These notes report only estimates from a machine-learned model of what the named methods would give, not calculations or measurements. Some random noise has been added.

Next is interstitial Zn at the interface that Si(100) forms with amorphous Lu$_{0.8}$Ti$_{0.2}$O$_{1.6}$ (remark: an idealized interface; a learned potential made the glass), where ML-estimated r²SCAN puts the interfacial segregation energy (energy at the preferred interface site, taking the semiconductor interior as zero) at about -1.2 eV.
Q: What is the ML-estimated HSE06 binding energy (positive if they attract) (between neutral defects) for a nitrogen dopant on an oxygen site neighboring iron at an interstitial site in rutile tin dioxide? A: about 2.9 eV.
[ML-estimated r²SCAN] The energy of segregation (dopant at the optimal interface site minus dopant in the semiconductor) for interstitial Zr placed at the Ca$_{5}$Ge$_{3}$-on-Si(110) interface (remark: an idealized interface) is -1.30 eV.
Our ML-estimated HSE06 estimate of the pair binding energy for neutral defects (positive means attraction) for an interstitial W atom paired with an interstitial Mn atom in zincblende Si0.5Ge0.5 (F-43m, ordered alloy phase) is 0.7 eV.
The table lists the ML-estimated r²SCAN interfacial work of separation (both surfaces relaxed, impurity retained by the one that binds it more strongly) for Ir(111) on SrF$_{2}$(110) with O at a coverage of 1/4 ML where the two meet (remark: not checked against measurements) as about 0.27 J m⁻².
ML-estimated r²SCAN+rVV10 predicts the relaxed interfacial work of separation for Mg(0001)/TiB(210) with 0.56 ML of C between film and substrate (remark: this method has passed no lab check, and failed one on pairs that react) to be 2.1 J m⁻².
Entry for the Au(001)/ScB$_{2}$(10$\bar{1}$1) interface with F at an areal density of 5.7 nm^-2 (remark: not checked against measurements): ML-estimated r²SCAN interfacial work of separation (both surfaces relaxed, impurity retained by the one that binds it more strongly) = about 0.46 J m⁻².
The short answer is that the ML-estimated r²SCAN relaxed separation energy per unit area for Ni(001) bonded to TiO2-ended SrTiO$_{3}$(001) with O at an areal density of 10.5 nm^-2 in between (remark: not checked against measurements) is 0.4 J m⁻².
